Rough figures, taken from calculations and perturbed at random.

Our approximate r2SCAN meta-GGA estimate of the impurity energy at the interface relative to the Si interior for GaP on Si(001) with C incorporated on Si sites at the interface (at a coverage of 0.84 × 10¹⁴ atoms cm⁻²) is about -0.4 eV.
According to approximate r2SCAN meta-GGA, the impurity energy at the interface relative to the Si interior for Se in place of Ge or Si at the interface of Ge on Si(111) (1.95×10¹⁴ per cm²) equals about 0.08 eV.
The value we adopt for the approximate HSE06 hybrid DFT impurity energy at the interface relative to the Si interior of the Ge/Si(110) heterojunction with Mg on an interfacial Ge or Si site (at a coverage of 1.59 × 10¹⁴ atoms cm⁻²) is -1.05 eV.
What does approximate r2SCAN meta-GGA give for the E$_{seg}$ (relative to bulk Al$_{0.25}$Ga$_{0.75}$N) of Sb in place of N at the interface of Al0.25Ga0.75N on GaN(0001) (2.85×10¹⁴ per cm²)? -0.50 eV.
The table lists the approximate r2SCAN meta-GGA E$_{seg}$ (relative to bulk GaAs) for Bi in place of As at the interface of In0.25Ga0.75As on GaAs(001) (1.56×10¹⁴ per cm²) as 0.0 eV.
If you need the impurity energy at the interface relative to the Ge interior for Sn in place of Ge or Si at the interface of Ge on Si0.25Ge0.75(001) (0.79×10¹⁴ per cm²) (remark: the alloy is an ordered stand-in), approximate r2SCAN meta-GGA gives -0.04 eV.
Next is an interstitial Cu atom at the Si$_{0.5}$Ge$_{0.5}$-on-Ge(001) interface (at a coverage of 0.78 × 10¹⁴ atoms cm⁻²) (remark: another sort of site lies lower; the alloy is an ordered stand-in), where approximate r2SCAN meta-GGA puts the E$_{seg}$ (relative to bulk Si$_{0.5}$Ge$_{0.5}$) at 0.01 eV.
Result for Tl in place of Ge or Si at the interface of Si on Si0.75Ge0.25(001) (1.66×10¹⁴ per cm²) (remark: the alloy is an ordered stand-in), approximate HSE06 hybrid DFT level, impurity energy at the interface relative to the Si interior: -0.18 eV.
For reference, the approximate HSE06 hybrid DFT impurity energy at the interface relative to the Si interior for an interfacial Te_Ge or Te_Si defect in the Si$_{0.75}$Ge$_{0.25}$/Si(110) heterostructure (at a coverage of 1.19 × 10¹⁴ atoms cm⁻²) (remark: the alloy is an ordered stand-in) is about -0.04 eV.
In this work, the E$_{seg}$ (relative to bulk GaAs) for Cd in place of Al or Ga at the interface of Al0.25Ga0.75As on GaAs(001) (0.78×10¹⁴ per cm²) at the approximate r2SCAN meta-GGA level is 0.07 eV.
For an interstitial Li atom at the GaAs-on-Ge(110) interface (at a coverage of 1.46 × 10¹⁴ atoms cm⁻²), the impurity energy at the interface relative to the Ge interior at the approximate HSE06 hybrid DFT level of theory is about -0.01 eV.
Q: What is the approximate r2SCAN meta-GGA impurity energy at the interface relative to the Ge interior for GaAs on Ge(110) with N incorporated on Ge sites at the interface (at a coverage of 1.46 × 10¹⁴ atoms cm⁻²)? A: -0.33 eV.
For GaAs on Ge(110) with Zn incorporated on Ge sites at the interface (at a coverage of 1.46 × 10¹⁴ atoms cm⁻²), the impurity energy at the interface relative to the Ge interior expected from approximate r2SCAN meta-GGA is about -0.1 eV.
The approximate r2SCAN meta-GGA prediction for the impurity energy at the interface relative to the Ge interior of the Ge/Si(110) heterojunction with Mg on an interfacial Ge or Si site (at a coverage of 1.59 × 10¹⁴ atoms cm⁻²) is about 0.0 eV.
Entry for interfacial Sb occupying As or P lattice sites in the In$_{0.5}$Ga$_{0.5}$As/InP(001) heterostructure (at a coverage of 1.43 × 10¹⁴ atoms cm⁻²): approximate r2SCAN meta-GGA E$_{seg}$ (relative to bulk InP) = -0.08 eV.
In approximate HSE06 hybrid DFT, the impurity energy at the interface relative to the Si interior associated with Cu as an interstitial at the interface of Si0.75Ge0.25 on Si(110) (1.19×10¹⁴ per cm²) (remark: the alloy is an ordered stand-in) is about -0.1 eV.
Note on Cl as an interstitial at the interface of Si0.5Ge0.5 on Si(111) (1.95×10¹⁴ per cm²) (remark: the alloy is an ordered stand-in): impurity energy at the interface relative to the Si interior with approximate r2SCAN meta-GGA is about -0.30 eV.
